Surrogate-model predictions

| Compound | Symmetry | Case | Theory | Result |
|---|---|---|---|---|
| diamond cubic Si | Fd-3m | complex of a germanium atom occupying a silicon site and phosphorus in place of one silicon atom | ML-HSE06 | binding energy (positive if they attract) (Ge_Si(0) + P_Si(+1) → Ge_Si–P_Si(+1)) -0.01 eV |
| wurtzite ZnO | - | +2 state of Pd atom at an interstitial site | ML-estimated HSE06 | migration energy 1.04 eV |